Estimated by a model fitted to DFT

[ML-r²SCAN] β-Ga2O3 (C2/m, No. 12), Ga-vacancy-assisted migration of Ga-site Mn, 3- charge state: migration barrier = 2.17 eV
[ML-HSE] zinc blende CdTe (F-43m, No. 216), W diffusing interstitially, 2+ charge state: migration barrier = 0.99 eV